These calculated values have been blurred a little, so none is exact.

If approximate HSE06 is used for the Mg(Al)-V(O) associate in rhombohedral perovskite lanthanum aluminium oxide, the resulting binding energy (positive if they attract) (between neutral defects) is 3.73 eV.
For Ga on Zn's site next to In on Zn's site in wurtzite ZnO (P63mc), we find the approximate HSE06 binding energy (positive if they attract) (between neutral defects) to be -0.6 eV.
The approximate HSE06 binding energy (positive if they attract) (between neutral defects) for the Sn(Ga)-V(N) associate in gallium mononitride (GaN) is about 1.7 eV.
The entry for the Sc(Hf)-Zr(Hf) associate in hafnium(IV) oxide (HfO₂) (Pca2₁, no. 29) records the approximate HSE06 binding energy (positive if they attract) (between neutral defects) as 0.3 eV.
Modelling the B(C)-B(C) associate in cubic diamond (carbon) with approximate HSE06, one finds that the binding energy (positive if they attract) (between neutral defects) is about 1.31 eV.
For Al on Ga's site next to Hf on Ga's site in beta-Ga2O3 (C2/m), the binding energy (positive if they attract) (between neutral defects) at the approximate HSE06 level of theory is 0.36 eV.
The approximate HSE06 functional places the binding energy (positive if they attract) (between neutral defects) for the Be(Ga)-Hᵢ associate in gallium mononitride (GaN) at 4.18 eV.
Going by approximate HSE06, the binding energy (positive if they attract) (between neutral defects) for the N(Si)-Hᵢ associate in elemental silicon (Si) should be 2.40 eV.
